Machine-learning estimates, not calculations

| Formula | Theory | W_sep [J/m^2] |
|---|---|---|
| TiSi2(001) (Fddd)/face-centered cubic Ag(110) stack | surrogate r2SCAN+rVV10 | 2.24 |
| rhombohedral LaAlO3(10-14)/cubic Y2O3(110) stack | surrogate r2SCAN+rVV10 | 1.7 |
| tetragonal MnPd(101)/hexagonal Tc(10-11) stack | surrogate r2SCAN+rVV10 | 4.04 |
| hexagonal close-packed Lu(10-11)/monoclinic Ni3Sn4(100) stack | surrogate r2SCAN+rVV10 | 3.57 |